Machine-learning estimates for possibly hypothetical materials.

We ran ML-r2SCAN+rVV10 with HSE06 band edges on an antimony-for-tellurium substitution (SbTe) in ordered Hg$_{0.5}$Cd$_{0.5}$Te (P3m1, no. 156) (in the growth that favours it most) (remark: further charges may be stable) and found that its defect formation energy with E$_F$ halfway between the VBM and CBM is 0.82 eV.
When interstitial hydrogen ($\mathrm{H_{i}}$) in BaSr$_6$Te$_4$O$_{19}$ (C2/c, no. 15) (in the growth that favours it most) is calculated with ML-r2SCAN with HSE06 band edges (remark: further charges may be stable), the defect formation energy with E$_F$ halfway between the VBM and CBM is 0.21 eV.
When interstitial Mg in SrGa2As2 (P2/m) (in the growth that favours it most) is calculated with ML-r2SCAN with HSE06 band edges (remark: further charges may be stable), the defect formation energy with E$_F$ halfway between the VBM and CBM is 2.24 eV.
When interstitial hydrogen ($\mathrm{H_{i}}$) in ZnSiAsP (Cc, no. 9) (in the growth that favours it most) is calculated with ML-r2SCAN with HSE06 band edges (remark: further charges may be stable), the defect formation energy with E$_F$ halfway between the VBM and CBM is 1.80 eV.
When a holmium-for-bismuth substitution (HoBi) in La$_3$Bi$_5$O$_8$I$_4$Cl$_4$ (Pmm2, no. 25) is calculated with an ML model of the study of a defect (r2SCAN+rVV10, against HSE06's band edges) (remark: further charges may be stable), the energy of formation of the defect with the Fermi energy at the gap centre, in the growth limit that favours it is 0.46 eV.
We ran ML-r2SCAN with HSE06 band edges on interstitial hydrogen ($\mathrm{H_{i}}$) in AcVO$_4$ (I4$_1$/amd, no. 141) (in the growth that favours it most) (remark: further charges may be stable) and found that its defect formation energy with E$_F$ halfway between the VBM and CBM is 0.21 eV.
We ran ML-r2SCAN with HSE06 band edges on Li on Be's site in Ag2BeSnS4 (I-42m) (in the growth that favours it most) (remark: further charges may be stable) and found that its defect formation energy with E$_F$ halfway between the VBM and CBM is 0.16 eV.
When a nitrogen-for-oxygen substitution (NO) in lanthanum oxyselenide (P-3m1, no. 164) (in the growth that favours it most) is calculated with ML-r2SCAN with HSE06 band edges (remark: further charges may be stable), the defect formation energy with E$_F$ halfway between the VBM and CBM is 0.32 eV.